Output of a DFT surrogate for materials that may not exist (not simulated directly).

- K2Cu3O2Cl in R-3m, at 300 K: ML-r²SCAN κ_lat without phonon-isotope scattering 1.26 W/m-K
- Y2Ge2O7 in C2/m: ML-r²SCAN average LTC at 300 K excluding isotope scattering, from r2SCAN Boltzmann transport calculations 6.1 W/m-K
- CdLiRb2SbAs2 in Cmcm, temperature: 300: ML-r²SCAN average LTC at 300 K excluding isotope scattering, from r2SCAN Boltzmann transport calculations 0.93 W/m-K
- TlS2AtO8 in C2/m, 300 K: ML-r²SCAN κ_lat without phonon-isotope scattering 0.73 W/m-K
- Yb4Li3NaO8 in I4_1/amd, 300 K: ML-r²SCAN κ_lat without phonon-isotope scattering 4.4 W/m-K
- SrCa5CeThI2N6 in P1, at 300 K: ML-r²SCAN κ_lat without phonon-isotope scattering 2.56 W/m-K
- Sc2MgSe4 in Fd-3m, 300 K: ML-r²SCAN κ_lat without phonon-isotope scattering 7.0 W/m-K
- BaZnPO4F in P2_12_12_1, 300 K: ML-r²SCAN κ_lat without phonon-isotope scattering 1.21 W/m-K
- monoclinic ScBiO3, 300 K: ML-r²SCAN κ_lat without phonon-isotope scattering 2.27 W/m-K
- V3Ca8Li12PN16 in P-3m1: ML-r²SCAN average LTC at 300 K excluding isotope scattering, from r2SCAN Boltzmann transport calculations 4.8 W/m-K
- LuMoO4Cl in P-1, at 300 K: ML-r²SCAN κ_lat without phonon-isotope scattering 2.23 W/m-K
- Tm2CaO4 in Pnma, 300 K: ML-r²SCAN κ_lat without phonon-isotope scattering 3.4 W/m-K
- Ta2YAlO8 in P2/c, 300 K: ML-r²SCAN κ_lat without phonon-isotope scattering 4.3 W/m-K
- NpScLiS4 in Imma, 300 K: ML-r²SCAN+rVV10 κ_lat without phonon-isotope scattering 6.5 W/m-K
- Li8GeO6 in Amm2: ML-r²SCAN average LTC at 300 K excluding isotope scattering, from r2SCAN Boltzmann transport calculations 6.5 W/m-K
- NaOH·H2O in Pbca, at 300 K: ML-r²SCAN κ_lat without phonon-isotope scattering 2.27 W/m-K
- Hg3As2O8 in P2_1/c, temperature: 300: ML-r²SCAN average LTC at 300 K excluding isotope scattering, from r2SCAN Boltzmann transport calculations 0.89 W/m-K
- CoBaOSe in P6_3mc, 300 K: ML-r²SCAN κ_lat without phonon-isotope scattering 5.1 W/m-K
- MnTe6O13 in R-3, 300 K: ML-r²SCAN+U κ_lat without phonon-isotope scattering 1.39 W/m-K
- NbOF3 in I4_1/a, temperature: 300: ML-r²SCAN average LTC at 300 K excluding isotope scattering, from r2SCAN Boltzmann transport calculations 2.08 W/m-K
- ZnBe2O3 in Fdd2: ML-r²SCAN+rVV10 average LTC at 300 K excluding isotope scattering, from r2SCAN Boltzmann transport calculations 26.1 W/m-K
- AmCs2O4 in I4/mmm, 300 K: ML-r²SCAN κ_lat without phonon-isotope scattering 2.84 W/m-K
- Sr2CuW2O9 in P-31m: ML-r²SCAN average LTC at 300 K excluding isotope scattering, from r2SCAN Boltzmann transport calculations 2.18 W/m-K
- WUK2Sb2O12 in P2: ML-r²SCAN average LTC at 300 K excluding isotope scattering, from r2SCAN Boltzmann transport calculations 1.65 W/m-K
- Mo2BrCl3O4 in Fmm2, at 300 K: ML-r²SCAN κ_lat without phonon-isotope scattering 1.92 W/m-K
- LaSbSiO6 in P-6c2, 300 K: ML-r²SCAN κ_lat without phonon-isotope scattering 11.6 W/m-K
- MoSiCr3O11 in R-3c, 300 K: ML-r²SCAN+U κ_lat without phonon-isotope scattering 16.1 W/m-K
- FeSi4As4 in P2_1, 300 K: ML-r²SCAN κ_lat without phonon-isotope scattering 23.9 W/m-K
- Ca6InBi2S7Cl6F in C2/m, at 300 K: ML-r²SCAN+rVV10 κ_lat without phonon-isotope scattering 1.62 W/m-K
- SnMgSrSb2 in Cmc2_1, 300 K: ML-r²SCAN+rVV10 κ_lat without phonon-isotope scattering 1.10 W/m-K
- Zn2CaAs2 in Ibca, temperature: 300: ML-r²SCAN average LTC at 300 K excluding isotope scattering, from r2SCAN Boltzmann transport calculations 2.69 W/m-K
- Cs4FeRuO6 in R-3c, at 300 K: ML-r²SCAN+U κ_lat without phonon-isotope scattering 1.25 W/m-K